Machine-learning estimates, not calculations

compound	system	theory	remark	charge-state transition level (3+/2+) referenced to the VBM [eV]
monoclinic hafnium dioxide	H-Mn pair (H_i–Mn_i)	ML-estimated HSE	shallow levels aren't counted	2.42